Hg0.3125Mg0.6875Se0.75Te0.25/MgSe heterojunction, strained to InAs (001) | ML-HSE06 + SOC (remark: this method failed a lab check) | electron barrier from the first layer into the second 0.9 eV
GaAs/Zn0.8125Mg0.1875S0.1875Se0.8125 on In0.25Ga0.75As(001) | ML-HSE06 + SOC (remark: this method failed a lab check) | electron barrier from the first layer into the second 0.3 eV
AlSb/Al0.625Ga0.375As0.4375Sb0.5625 heterojunction, strained to In0.75Al0.25As (001) | ML-HSE06 + SOC (remark: this method failed a lab check) | electron barrier from the first layer into the second 0.0 eV
GaAs0.3125Sb0.6875/GaAs0.875P0.125 on InAs0.5625P0.4375(001) | ML-HSE06 + SOC (remark: this method failed a lab check) | electron barrier from the first layer into the second -0.3 eV
GaSb/In0.125Ga0.875As0.125Sb0.875 on InP(110) | ML-HSE06 + SOC (remark: this method failed a lab check) | electron barrier from the first layer into the second -0.1 eV
Al0.0625Ga0.9375As/AlAs0.4375Sb0.5625 on Al0.375Ga0.625As(001) | ML-HSE06 + SOC (remark: this method failed a lab check) | electron barrier from the first layer into the second 0.0 eV
GaN/MgZnO (12.5% Mg) heterojunction, strained to ZnO (10−10) | ML-HSE06 + SOC (remark: this method failed a lab check) | electron barrier from the first layer into the second -0.1 eV
In0.5Al0.25Ga0.25As/AlAsSb (68.75% Sb) heterojunction, strained to InP (001) | ML-HSE06 + SOC (remark: this method failed a lab check) | electron barrier from the first layer into the second 0.7 eV
Al0.5Ga0.5As/In0.5Al0.125Ga0.375As0.5P0.5 on GaAs(001) | ML-HSE06 + SOC (remark: this method failed a lab check) | electron barrier from the first layer into the second -0.4 eV
InAs/In0.125Ga0.875As0.3125Sb0.6875 on Al0.125Ga0.875Sb(110) | ML-HSE06 + SOC (remark: this method failed a lab check) | electron barrier from the first layer into the second 0.5 eV
Si/MgS on Si(001) | ML-HSE06 + SOC (remark: this method failed a lab check) | electron barrier from the first layer into the second 0.6 eV
In0.25Al0.6875Ga0.0625As/MgS0.875Te0.125 on GaSb(110) | ML-HSE06 + SOC (remark: this method failed a lab check) | electron barrier from the first layer into the second 0.4 eV
In0.4375Ga0.5625As/Al0.75Ga0.25As0.6875Sb0.3125 on Si0.4375Ge0.5625(001) | ML-HSE06 + SOC (remark: this method failed a lab check) | electron barrier from the first layer into the second 0.4 eV
GaSb/In0.5625Ga0.4375As0.5625Sb0.4375 heterojunction, strained to InP (001) | ML-HSE06 + SOC (remark: this method failed a lab check) | electron barrier from the first layer into the second -0.7 eV
AlSb/In0.5625Al0.4375Sb on GaSb(001) | ML-HSE06 + SOC (remark: this method failed a lab check) | electron barrier from the first layer into the second -0.1 eV
GaAs0.3125Sb0.6875/GaP on GaSb(001) | ML-HSE06 + SOC (remark: this method failed a lab check) | electron barrier from the first layer into the second -0.2 eV
In0.9375Al0.0625P/In0.4375Al0.1875Ga0.375As on In0.3125Ga0.6875As(001) | ML-HSE06 + SOC (remark: this method failed a lab check) | electron barrier from the first layer into the second -0.1 eV
ZnCdSe (50% Zn)/In0.8125Ga0.1875As0.5P0.5 heterojunction, strained to Cd0.25Mg0.75Se (110) | ML-HSE06 + SOC (remark: this method failed a lab check) | electron barrier from the first layer into the second -0.2 eV
In0.25Ga0.75Sb/In0.125Al0.875Sb on InAs(001) | ML-HSE06 + SOC (remark: this method failed a lab check) | electron barrier from the first layer into the second 0.5 eV
InAlAs (12.5% In)/GaAs0.75P0.125Sb0.125 heterojunction, strained to InP (110) | ML-HSE06 + SOC (remark: this method failed a lab check) | electron barrier from the first layer into the second -0.7 eV
GaAs/GaAs0.3125Sb0.6875 on GaAs(001) | ML-HSE06 + SOC (remark: this method failed a lab check) | electron barrier from the first layer into the second 0.2 eV
InAlP (31.25% In)/InGaAs (62.5% In) heterojunction, strained to In0.75Al0.25As (001) | ML-HSE06 + SOC (remark: this method failed a lab check) | electron barrier from the first layer into the second -0.6 eV
SiGe (93.75% Ge)/InGaP (50% In) heterojunction, strained to GaAs0.8125Sb0.1875 (001) | ML-HSE06 + SOC (remark: this method failed a lab check) | electron barrier from the first layer into the second 0.3 eV
Cd0.3125Mg0.6875Te/HgTe on CdTe(001) | ML-HSE06 + SOC (remark: this method failed a lab check) | electron barrier from the first layer into the second -1.5 eV